Approximate values from a learned model for known or invented materials:

Zn0.5625Cd0.4375Se/ZnS0.375Te0.625 on GaSb(110) by ML-HSE06 + spin-orbit coupling (remark: this method failed a lab check) => conduction band lineup (ZnS<sub>0.375</sub>Te<sub>0.625</sub> measured from Zn<sub>0.5625</sub>Cd<sub>0.4375</sub>Se) 0.5 eV